These calculated values have been blurred a little, so none is exact

[approximate r²SCAN] Si2N2O (Cmc21), Cr migration by the interstitial mechanism, orthorhombic, charge +2, unpaired electrons: 4: E_m along [0 0 1] = 0.16 eV
[approximate HSE06] zinc-blende GaP (F-43m), vacancy of Ga next to a vacancy of P: (-2/-3) thermodynamic transition level above the valence band edge = 1.83 eV
[approximate HSE06] indium gallium arsenide (InGaAs2) (P-4m2), diffusion of interstitial Zr, ordered zinc-blende, +2 charge state: energy barrier for migration within the (0 0 1) plane = 1.01 eV
[approximate HSE06] zircon-type hafnium silicate, (H_i–P_Si) defect complex: binding energy E_b (positive = bound) for (P_Si–H_i)× from P_Si• + H_i′ = 0.42 eV
[approximate HSE06] α-Al2O3 (R-3c), Y on Al's site next to Zr on Al's site: binding energy E_b (positive = bound) for (Y_Al–Zr_Al)• from Y_Al× + Zr_Al• = -0.1 eV
[approximate HSE06] GaN (gallium nitride), (F_i–Mn_Ga) defect complex (remark: Mn_Ga–F_i can rearrange into a lower defect): acceptor ionization energy (0/-1) = 1.41 eV
[approximate r²SCAN] La2O3 (lanthanum oxide) (P-3m1), diffusion of La-site Y via La vacancies, hexagonal, -3 charge state: energy barrier for migration within the (0 0 1) plane = 1.75 eV
[approximate r²SCAN] SnO2 (P42/mnm), Be migration by the interstitial mechanism, rutile, charge +2: E_m along [0 0 1] = 1.48 eV
[approximate HSE06] 4H-silicon carbide, (P_C–Ga_Si) defect complex: binding energy E_b (positive = bound) for (Ga_Si–P_C)× from Ga_Si′ + P_C• = 0.72 eV
[approximate HSE06] quartz (silica) (P3_221), (H_i–Al_Si) defect complex (remark: Al_Si–H_i(-2) is lower with its parts further apart): (0/-2) thermodynamic transition level above the valence band edge = 6.19 eV
[approximate HSE06] beta-Ga2O3 (C2/m), Be on Ga's site next to N on O's site (remark: Be_Ga–N_O(+6) has rearranged away from the named sites; the host may rearrange around Be_Ga–N_O(+6); Be_Ga–N_O(+6) may not be converged; Be_Ga–N_O(+4) has rearranged away from the named sites; Be_Ga–N_O(+4) may not be converged; the host may rearrange around Be_Ga–N_O(+4)): (+6/+4) thermodynamic transition level below the conduction band edge = 3.86 eV
[approximate HSE06] monoclinic hafnium oxide, (Ti_Hf–Sc_Hf) defect complex (remark: the host may rearrange around Sc_Hf–Ti_Hf(+1)): (+1/0) thermodynamic transition level above the valence band edge = 0.02 eV
[approximate r²SCAN] LaAlO3 (lanthanum aluminate) (R-3c), diffusion of interstitial Hf, rhombohedral, +2 charge state, unpaired electrons: 2 (remark: In HSE06 the form with 0 unpaired electrons is 0.05 eV lower, and its own barrier is 2.66 eV): migration energy (E_m) for three-dimensional transport = 2.17 eV
[approximate r²SCAN] BeO (beryllium oxide) (P6_3mc), diffusion of interstitial Au, wurtzite, -1 charge state (remark: In r2SCAN a form with the displaced host atom further from the guest, or the host further rearranged, lies up to 0.3 eV below the lowest compact form): energy barrier for migration within the (0 0 1) plane = 1.64 eV
[approximate HSE06] ZnTe (F-43m), P on Te's site next to P on Te's site: (0/-2) thermodynamic transition level above the valence band edge = 0.46 eV
[approximate HSE06] MgO (Fm-3m), Ti on Mg's site next to a vacancy of O: (+1/0) thermodynamic transition level above the valence band edge = 4.41 eV
[approximate HSE06] diamond cubic Si (Fd-3m), Au on Si's site next to Sn on Si's site: binding energy E_b (positive = bound) for n-type limit, E_F = E_c = 0.62 eV
[approximate HSE06] bixbyite In2O3 (Ia-3), Mg on In's site next to Zn on In's site: binding energy E_b (positive = bound) for neutral defects = 1.29 eV
[approximate HSE06] rutile germanium dioxide, (v_Ge–As_Ge) defect complex (remark: the host may rearrange around As_Ge–v_Ge(0); As_Ge–v_Ge can rearrange into a lower defect; the host may rearrange around v_Ge(-1); v_Ge can rearrange into a lower defect): binding energy E_b (positive = bound) for (As_Ge–v_Ge)× from As_Ge• + v_Ge′ = 0.61 eV
[approximate HSE06] wurtzite AlN (P63mc), Mg on Al's site next to a vacancy of N: (+2/+1) thermodynamic transition level above the valence band edge = 1.23 eV
[approximate HSE06] HfZrO4 (HZO) (Pc), (H_i–W_Hf) defect complex, ordered alloy structure (remark: some electrons of W_Hf–H_i(-3) may be the host's own): binding energy E_b (positive = bound) for (W_Hf–H_i)′′′ from W_Hf′′ + H_i′ = 0.61 eV
[approximate HSE06] cubic diamond (carbon), (H_i–v_C) defect complex: binding energy E_b (positive = bound) for p-type limit, E_F = E_v = 3.97 eV
[approximate HSE06] anatase TiO2 (I41/amd), N on O's site next to Y on Ti's site (remark: N_O–Y_Ti(+4) has rearranged away from the named sites; N_O–Y_Ti(+4) may not be converged; the host may rearrange around N_O–Y_Ti(+4)): binding energy E_b (positive = bound) for (N_O–Y_Ti)•••• from N_O••••• + Y_Ti′ = 0.47 eV
[approximate HSE06] monoclinic ZrO2 (P21/c), F on O's site next to a vacancy of O: binding energy E_b (positive = bound) for neutral defects = 0.5 eV